Estimates for ideal, clean interfaces

| Compound | Theory | Remark | Work of separation [J/m²] |
|---|---|---|---|
| Cmcm YSi (010) on I4/m Zr<sub>5</sub>Te<sub>4</sub> (100) | ML-predicted r2SCAN+rVV10 | - | 0.83 |
| La (111)/Mo<sub>2</sub>C (101) interface | ML-predicted r2SCAN+rVV10 | this method has passed no lab check, and failed one on pairs that react | 3.22 |
| Ca(001) on SnO2(101) (rutile structure) | ML-predicted r2SCAN+rVV10 | this method failed a lab check: a work of adhesion's change between two substrates | 3.37 |
| Pnma SrNbO<sub>3</sub> (100) on P6/mmm YB<sub>2</sub> (11-20) | ML-predicted r2SCAN+rVV10 | - | 2.96 |
| Fm-3m PtSn<sub>2</sub> (110) on Pnma CaH<sub>2</sub> (100) | ML-predicted r2SCAN+rVV10 | this method failed a lab check: work of separation | 0.87 |
| I4/mmm In (101) on Pnma NdBO<sub>3</sub> (011) | ML-predicted r2SCAN+rVV10 | this method failed a lab check: work of separation | 0.61 |
| P-6m2 LiPd (10-10) on I-4 InPS<sub>4</sub> (100) | ML-predicted r2SCAN+rVV10 | this method failed a lab check: work of separation | 1.52 |
| Fd-3m LiZn (111) on Fm-3m SrCl<sub>2</sub> (111) | ML-predicted r2SCAN+rVV10 | this method failed a lab check: work of separation | 0.3 |